crystal; space group; theory; electronic density of states at the Fermi level N(E_F) [per eV per atom]
Au4Pd3; No. 12; ML-r²SCAN; 0.37
La5GaAl2; I4/mmm; ML-r²SCAN; 0.9
Rh4MoMg3; No. 47; ML-r²SCAN; 0.44
Hf5PtSb3; P63/mcm; ML-r²SCAN; 0.53
CaSc3Bi4O12; No. 155; ML-r²SCAN; 0.18
NiTiV4; No. 124; ML-r²SCAN; 1.0
LuGe2; No. 141; ML-r²SCAN; 0.36
Zn3Cu7Ni9Pd21; R3m; ML-r²SCAN; 0.61
Gd5Ge3O; No. 193; ML-r²SCAN; 0.29
Al2Rh4La2B; No. 143; ML-r²SCAN; 0.44
Y11MgAl4Zn6; P-3m1; ML-r²SCAN; 0.59
NiZr3C; No. 63; ML-r²SCAN; 0.63
Ni3TaRh4; No. 123; ML-r²SCAN; 0.8
Fe2Al6Nb3Sc3Mg; No. 115; ML-r²SCAN; 0.45
Al2Zn2MgSr; No. 44; ML-r²SCAN; 0.32
Ga2Cu2Au2ZrHf; No. 115; ML-r²SCAN; 0.28